CsZnPO₄ (#33), oxygen interstitial (Oᵢ)
functional: ML-r²SCAN with HSE06 band edges
remark: further charges may be stable
transition level ε(+/0) measured from the VBM: 1.14 eV

Rb3CuSi4 (Pmmn), Ba on Rb's site
functional: ML-r²SCAN with HSE06 band edges
remark: further charges may be stable
transition level ε(+/0) measured from the VBM: 1.49 eV

Rb₂MgH₄ (#62), rubidium interstitial (Rbᵢ)
functional: ML-DFT-HSE06
remark: further charges may be stable
transition level ε(+/0) measured from the VBM: 4.53 eV

Ba₂SnS₄ (#11), antisite tin on the sulfur sublattice (SnS)
functional: ML-DFT-HSE06
remark: further charges may be stable
transition level ε(+/0) measured from the VBM: 1.78 eV

Cu2O (Pn-3m), Mg on Cu's site
functional: ML-DFT-r2SCAN
remark: further charges may be stable
transition level ε(+/0) measured from the VBM: 1.63 eV

Y₅BiN₆ (#12), hydrogen at an interstitial site (Hᵢ)
functional: ML-DFT-HSE06
remark: further charges may be stable
transition level ε(+/0) measured from the VBM: 1.43 eV

BeGa₂O₄ (#227), antisite gallium on the beryllium sublattice (GaBe)
functional: ML-DD-RSH-CAM
remark: further charges may be stable
transition level ε(+/0) measured from the VBM: 6.85 eV

ordered Mg₀.₂₅Hg₀.₂₅Zn₀.₅Se (#121), copper on the magnesium site (CuMg)
functional: ML-DFT-HSE06
remark: further charges may be stable
transition level ε(+/0) measured from the VBM: 0.01 eV

Ba6PrV9Bi2O33 (P4/mmm), Pb on Bi's site
functional: ML-DFT-HSE06
remark: further charges may be stable; 4f levels left out
transition level ε(+/0) measured from the VBM: 1.13 eV

Ba₂MgWO₆ (#225), hydrogen at an interstitial site (Hᵢ)
functional: ML-DFT-HSE06
remark: further charges may be stable
transition level ε(+/0) measured from the VBM: 3.69 eV

SrLa₃ReSi₅O₁₈ (#1), lanthanum interstitial (Laᵢ)
functional: ML-r²SCAN with HSE06 band edges
remark: further charges may be stable
transition level ε(+/0) measured from the VBM: 2.21 eV

Ca₆YIr(BO₃)₆ (#148), oxygen vacancy (VO)
functional: ML-DD-RSH-CAM
remark: further charges may be stable
transition level ε(+/0) measured from the VBM: 4.42 eV

Sr2ZnMoO6 (I4/m), interstitial H
functional: ML-r²SCAN with HSE06 band edges
remark: further charges may be stable
transition level ε(+/0) measured from the VBM: 3.11 eV

Sr₁₅SnTe₁₂Se₅ (#31), manganese on the strontium site (MnSr)
functional: ML-r²SCAN with HSE06 band edges
remark: further charges may be stable
transition level ε(+/0) measured from the VBM: 0.16 eV

BaSi₇N₁₀ (#7), strontium on the barium site (SrBa)
functional: ML-r²SCAN with HSE06 band edges
remark: further charges may be stable
transition level ε(+/0) measured from the VBM: 0.60 eV

Li(NH3)BH4 (Pnma), S on N's site
functional: ML-r²SCAN+rVV10 with HSE06 band edges
remark: further charges may be stable
transition level ε(+/0) measured from the VBM: 4.01 eV

InOF (R-3), F vacancy
functional: ML-DD-RSH-CAM
remark: further charges may be stable
transition level ε(+/0) measured from the VBM: 4.71 eV

AgZn2GaO4 (I-42m), Ga on Zn's site
functional: ML-DFT-HSE06
remark: further charges may be stable
transition level ε(+/0) measured from the VBM: 1.60 eV

H₂SiCO (#36), carbon interstitial (Cᵢ)
functional: ML-DD-RSH-CAM
remark: further charges may be stable
transition level ε(+/0) measured from the VBM: 3.52 eV

Sr₂CaTaCN₅ (#164), antisite calcium on the strontium sublattice (CaSr)
functional: ML-r²SCAN with HSE06 band edges
remark: further charges may be stable
transition level ε(+/0) measured from the VBM: 0.04 eV

ZrO₂ (#61), chromium on the zirconium site (CrZr)
functional: ML-r²SCAN with HSE06 band edges
remark: further charges may be stable
transition level ε(+/0) measured from the VBM: 1.36 eV

FeAsTe (#18), arsenic interstitial (Asᵢ)
functional: ML-DFT-HSE06
remark: further charges may be stable
transition level ε(+/0) measured from the VBM: 0.72 eV

LiSbF₆ (#148), sulfur on the fluorine site (SF)
functional: ML-DFT-HSE06
remark: further charges may be stable
transition level ε(+/0) measured from the VBM: 3.70 eV

HAl₂O₅ (#201), oxygen interstitial (Oᵢ)
functional: ML-DFT-HSE06
remark: further charges may be stable
transition level ε(+/0) measured from the VBM: 1.22 eV

Ti₃O₃N₂ (#63), bismuth on the oxygen site (BiO)
functional: ML-r²SCAN with HSE06 band edges
remark: further charges may be stable
transition level ε(+/0) measured from the VBM: 2.18 eV

Ba₃Al₄O₉ (#166), antisite aluminum on the barium sublattice (AlBa)
functional: ML-DFT-HSE06
remark: further charges may be stable
transition level ε(+/0) measured from the VBM: 4.15 eV

Cd₄SiAg₈Pd₃S₁₆ (#4), arsenic on the silicon site (AsSi)
functional: ML-DD-RSH-CAM
remark: further charges may be stable
transition level ε(+/0) measured from the VBM: 1.16 eV

ordered Ba₀.₂₅Ca₀.₇₅O (#65), yttrium on the calcium site (YCa)
functional: ML-DFT-HSE06
remark: further charges may be stable
transition level ε(+/0) measured from the VBM: 4.28 eV

RaSe (#225), selenium interstitial (Seᵢ)
functional: ML-DD-RSH-CAM
remark: further charges may be stable
transition level ε(+/0) measured from the VBM: 0.70 eV

ordered Cd₀.₅Zn₀.₅Te (#115), tin on the zinc site (SnZn)
functional: ML-DFT-HSE06
remark: further charges may be stable
transition level ε(+/0) measured from the VBM: 0.93 eV

RaNH (#62), tin on the radium site (SnRa)
functional: ML-r²SCAN with HSE06 band edges
remark: further charges may be stable
transition level ε(+/0) measured from the VBM: 0.95 eV

Si₂(CN₂)N₂ (#41), silicon vacancy (VSi)
functional: ML-r²SCAN with HSE06 band edges
remark: further charges may be stable
transition level ε(+/0) measured from the VBM: 1.83 eV